compound	symmetry	functional	electronic polarisability [Å³ per formula unit]
La3Sc3TeP6O27	P-1	ML-HSE06	43
GeBi2AuBr7F6	I-4m2	ML-HSE06	54
SrHf4(AsO4)6	R-3	ML-r2SCAN	51
NaHf2GeH11	C2/m, No. 12	ML-HSE06	19
V4O5(AsO4)2	P1, No. 1	ML-HSE06	29
Ag2Mn3V3O12	C2/c, No. 15	ML-r2SCAN+U and HSE06	35
BaLa2CuO5	I4cm	ML-r2SCAN+U and HSE06	18
Ba3GaGd6PO12	R3m, No. 160	ML-HSE06	50
GdTl11Ge2S11	P-1, No. 2	ML-r2SCAN+rVV10 and PBEsol	85
langasite-type Ca3Ga3NbSi2O14	-	ML-HSE06	28
Fr2GeF6	Fm-3m, No. 225	ML-r2SCAN	12
AgZn2GaS4	Pmn2_1, No. 31	ML-r2SCAN	24